Surrogate-model predictions for known or invented materials

At the ML-hybrid DFT (HSE06) level, CsRbSn2Sb2Pt (Cmcm) shows an estimated band gap of 0.7 eV.
At the ML-hybrid DFT (HSE06) level, KTl15InBi5 (P4/mmm) shows an estimated band gap of 0.0 eV.
At the ML-hybrid DFT (HSE06) level, Co2Al2O7 (Fd-3m) shows an estimated band gap of 2.0 eV.
According to ML-hybrid DFT (HSE06), SrLaNb2O3N3 (Pm) has an estimated band gap of 2.3 eV.